Task: estimate the ML-r2SCAN with HSE06 band edges result for a substitutional vanadium impurity at the P site in ruthenium tetraphosphide (RuP4) (space group P-1) (Δμ at the growth limit of lowest defect ΔH_f) (remark: further charges may be stable).
Answer: formation energy for E_F in the middle of the band gap 2.59 eV

Task: estimate the ML-r2SCAN with HSE06 band edges result for the point defect Cl(O) in Ba7Zr(BO3)6 (space group R-3) (Δμ at the growth limit of lowest defect ΔH_f) (remark: further charges may be stable).
Answer: formation energy for E_F in the middle of the band gap 1.52 eV

Task: estimate the ML-r2SCAN with HSE06 band edges result for the point defect Li(i) in YWN3 (space group P2_1/m) (Δμ at the growth limit of lowest defect ΔH_f) (remark: further charges may be stable).
Answer: formation energy for E_F in the middle of the band gap -0.20 eV

Q: What does an ML model of the study of a defect (r2SCAN+rVV10, against HSE06's band edges) give for the point defect Nb(Zr) in ZrSnO3 (space group R-3) (remark: further charges may be stable)?
A: The defect formation energy E_f (E_F at midgap, most favorable chemical potentials) is 0.77 eV.

Task: estimate the ML-r2SCAN with HSE06 band edges result for the point defect In(Sr) in Sr2VN3 (space group C2/c) (Δμ at the growth limit of lowest defect ΔH_f) (remark: further charges may be stable).
Answer: formation energy for E_F in the middle of the band gap 1.22 eV

Q: What does ML-r2SCAN with HSE06 band edges give for Be on Ga's site in GaN (space group P63mc) (in the growth that favours it most) (remark: further charges may be stable)?
A: The formation energy for E_F in the middle of the band gap is 1.35 eV.

Q: What does ML-r2SCAN+rVV10 with HSE06 band edges give for the point defect Mg(Ca) in MgCd2CaS4 (space group I-4) (Δμ at the growth limit of lowest defect ΔH_f) (remark: further charges may be stable)?
A: The formation energy for E_F in the middle of the band gap is -0.03 eV.

Q: What does ML-r2SCAN+rVV10 with HSE06 band edges give for the point defect Br(Se) in Ge2SSe (space group R3m) (Δμ at the growth limit of lowest defect ΔH_f) (remark: further charges may be stable)?
A: The formation energy for E_F in the middle of the band gap is 1.25 eV.

Q: What does ML-r2SCAN+rVV10 with HSE06 band edges give for the point defect Ba(i) in BaGa2Te4 (space group Pnma) (Δμ at the growth limit of lowest defect ΔH_f) (remark: further charges may be stable)?
A: The formation energy for E_F in the middle of the band gap is 2.91 eV.

Q: What does an ML model of the study of a defect (r2SCAN, against HSE06's band edges) give for La on Hg's site in Ca2ScAgHg2O6 (space group P21/m) (remark: further charges may be stable)?
A: The defect formation energy E_f (E_F at midgap, most favorable chemical potentials) is 2.58 eV.

Q: What does an ML model of the study of a defect (r2SCAN, against HSE06's band edges) give for the point defect Na(Cd) in K2Cd2Te3 (space group P4_12_12) (remark: further charges may be stable)?
A: The defect formation energy E_f (E_F at midgap, most favorable chemical potentials) is 0.13 eV.

Task: estimate the ML-r2SCAN with HSE06 band edges result for Dy on La's site in Li7La2Be4P7 (space group P-42m) (in the growth that favours it most) (remark: further charges may be stable).
Answer: formation energy for E_F in the middle of the band gap 0.18 eV

Q: What does ML-r2SCAN with HSE06 band edges give for the point defect Ba(K) in K4ZrTe4 (space group P2_1/c) (Δμ at the growth limit of lowest defect ΔH_f) (remark: further charges may be stable)?
A: The formation energy for E_F in the middle of the band gap is 0.15 eV.

Task: estimate the ML model of the study of a defect (r2SCAN+rVV10, against HSE06's band edges, with one trapped carrier's self-interaction removed) result for the point defect Sr(Cs) in CsMgScSe3 (space group P2_1/m) (remark: further charges may be stable).
Answer: defect formation energy E_f (E_F at midgap, most favorable chemical potentials) 0.33 eV

Q: What does ML-r2SCAN with HSE06 band edges give for the point defect Li(Ba) in Ba3Mn3GaGe3S14 (space group Fdd2) (Δμ at the growth limit of lowest defect ΔH_f) (remark: further charges may be stable)?
A: The formation energy for E_F in the middle of the band gap is 0.59 eV.

Task: estimate the ML model of the study of a defect (r2SCAN, against HSE06's band edges) result for the point defect Zr(Y) in Y3BiO6 (space group R-3) (remark: further charges may be stable).
Answer: defect formation energy E_f (E_F at midgap, most favorable chemical potentials) 1.30 eV

Q: What does ML-r2SCAN with HSE06 band edges give for the point defect Mg(Ga) in Ga3AlAs4 (space group P-43m) (Δμ at the growth limit of lowest defect ΔH_f) (remark: further charges may be stable)?
A: The formation energy for E_F in the middle of the band gap is 0.28 eV.

Task: estimate the ML-r2SCAN with HSE06 band edges result for O vacancy in Ba4RhNbO8 (space group Cmmm) (in the growth that favours it most) (remark: further charges may be stable).
Answer: formation energy for E_F in the middle of the band gap 1.94 eV

Task: estimate the ML-r2SCAN+rVV10 with HSE06 band edges result for the point defect Li(Se) in TlAlSe2 (space group I4/mcm) (Δμ at the growth limit of lowest defect ΔH_f) (remark: further charges may be stable).
Answer: formation energy for E_F in the middle of the band gap 1.52 eV

Q: What does ML-r2SCAN with HSE06 band edges give for Ti on Tl's site in Tl2Ti4O9 (space group P-3c1) (in the growth that favours it most) (remark: further charges may be stable)?
A: The formation energy for E_F in the middle of the band gap is 1.91 eV.

Task: estimate the ML-r2SCAN with HSE06 band edges result for the point defect La(Ca) in Ca2ZrO4 (space group Pbam) (Δμ at the growth limit of lowest defect ΔH_f) (remark: further charges may be stable).
Answer: formation energy for E_F in the middle of the band gap -1.30 eV

Task: estimate the ML-r2SCAN with HSE06 band edges result for the point defect La(Sr) in BaSr3O4 (space group Cmmm) (Δμ at the growth limit of lowest defect ΔH_f) (remark: further charges may be stable).
Answer: formation energy for E_F in the middle of the band gap -1.72 eV

Q: What does ML-r2SCAN with HSE06 band edges give for B on Si's site in Ti2Pt2SnSi (space group Pm) (in the growth that favours it most) (remark: further charges may be stable)?
A: The formation energy for E_F in the middle of the band gap is 2.69 eV.

Task: estimate the ML model of the study of a defect (r2SCAN, against HSE06's band edges) result for the point defect H(i) in magnesium silicon nitride (MgSiN2) (space group Pna2_1) (remark: further charges may be stable).
Answer: defect formation energy E_f (E_F at midgap, most favorable chemical potentials) 2.17 eV